Machine-learning estimates, not calculations

Task: estimate the ML-predicted r2SCAN+rVV10 result for orthorhombic Ag$_5$SbS$_4$(110) on orthorhombic BaGeO$_3$(001).
Answer: work of separation W$_{sep}$ 0.4 J/m2

Q: What does ML-predicted r2SCAN+rVV10 give for orthorhombic W$_2$C(010) on cubic NdZn(110)?
A: The work of separation W$_{sep}$ is 3.6 J/m2.

Task: estimate the ML-predicted r2SCAN+rVV10 result for cubic YP(100) on cubic ZnSe$_2$(100) (remark: this method failed a lab check: work of separation).
Answer: work of separation W$_{sep}$ 0.8 J/m2

Task: estimate the ML-predicted r2SCAN+rVV10 result for cubic Bi$_2$Ir$_2$O$_7$(100) on cubic MnSe(100) (remark: this method failed a lab check: work of separation).
Answer: work of separation W$_{sep}$ 1.2 J/m2

Q: What does ML-predicted r2SCAN+rVV10 give for cubic NdB$_6$(111) on rhombohedral PdCoO$_2$(0001)?
A: The work of separation W$_{sep}$ is 4.4 J/m2.

Q: What does ML-predicted r2SCAN+rVV10 give for cubic Au(111) on hexagonal BaAgP(0001) (remark: this method failed a lab check: work of separation)?
A: The work of separation W$_{sep}$ is 1 J/m2.

Q: What does ML-predicted r2SCAN+rVV10 give for trigonal CaO$_2$H$_2$(0001) on tetragonal Ba$_4$As$_2$O(101)?
A: The work of separation W$_{sep}$ is 0.6 J/m2.

Q: What does ML-predicted r2SCAN+rVV10 give for P63mc ZnO(0001)A on P63/mmc CuScO2(10-10)?
A: The work of separation W$_{sep}$ is 1.7 J/m2.